Estimated by a model fitted to DFT

{"formula": "ordered Hf0.5Zr0.5O2", "sg": "Pc", "case": "W–vacancy complex (WHf–VO), chemically ordered alloy", "xc": "surrogate DFT-HSE06", "remark": "shallow levels aren't counted", "charge-state transition level (0/-1) referenced to the VBM [eV]": 4.44}
{"formula": "monoclinic HfO2", "sg": "P21/c", "case": "Ni on Hf's site next to S on O's site", "xc": "ML-DFT-HSE06", "remark": "shallow levels aren't counted", "charge-state transition level (+6/+4) referenced to the VBM [eV]": 0.49}
{"formula": "alpha-GaN", "case": "B–Co complex (B_Ga–Co_i)", "xc": "ML-DFT-HSE06", "remark": "shallow levels aren't counted", "charge-state transition level (+3/+2) referenced to the VBM [eV]": 0.55}
{"formula": "zircon-type ZrSiO4", "case": "Al–Cu complex (AlZr–CuZr)", "xc": "ML-DFT-HSE06", "remark": "shallow levels aren't counted", "charge-state transition level (-1/-2) referenced to the VBM [eV]": 1.37}
{"formula": "alpha-Al2O3", "case": "P–Ti complex (PAl–TiAl)", "xc": "ML-DFT-HSE06", "remark": "shallow levels aren't counted", "charge-state transition level (-3/-4) referenced to the VBM [eV]": 7.63}
{"formula": "Si-I", "case": "Ag–Ag complex (AgSi–AgSi)", "xc": "surrogate DFT-HSE06", "remark": "shallow levels aren't counted", "charge-state transition level (-1/-2) referenced to the VBM [eV]": 1.05}
{"formula": "rutile TiO2", "sg": "P4_2/mnm", "case": "Li–N complex (Li_i–N_i)", "xc": "surrogate DFT-HSE06", "remark": "shallow levels aren't counted", "charge-state transition level (+2/+1) referenced to the VBM [eV]": 1.84}
{"formula": "diamond-cubic Ge", "case": "Sn–Zn complex (SnGe–ZnGe)", "xc": "ML-estimated DFT-HSE06", "remark": "shallow levels aren't counted", "charge-state transition level (-1/-2) referenced to the VBM [eV]": 0.18}
{"formula": "hexagonal La2O3", "sg": "P-3m1", "case": "Mg on La's site next to Y on La's site", "xc": "surrogate DFT-HSE06", "remark": "shallow levels aren't counted", "charge-state transition level (+1/-1) referenced to the VBM [eV]": 0.82}
{"formula": "beta-Si3N4", "case": "Sc–vacancy complex (ScSi–VN)", "xc": "surrogate DFT-HSE06", "remark": "shallow levels aren't counted", "charge-state transition level (-2/-3) referenced to the VBM [eV]": 5.72}
{"formula": "2H-WSe2", "sg": "P63/mmc", "case": "Sr on W's site next to a vacancy of W", "xc": "ML-predicted DFT-HSE06", "remark": "shallow levels aren't counted", "charge-state transition level (-1/-2) referenced to the VBM [eV]": 0.96}
{"formula": "cubic InP", "sg": "F-43m", "case": "As–Ca complex (AsIn–CaIn)", "xc": "estimated DFT-HSE06", "remark": "shallow levels aren't counted", "charge-state transition level (+1/0) referenced to the VBM [eV]": 0.88}